Q: What does ML-r²SCAN give for Ga2TlK2 in #15?
A: The imaginary dielectric function ε_2 (interband only) at 5 eV is 3.21.

Q: What does ML-r²SCAN give for La16Mn7Ge24Rh in #174?
A: The imaginary dielectric function ε_2 (interband only) at 5 eV is 9.5.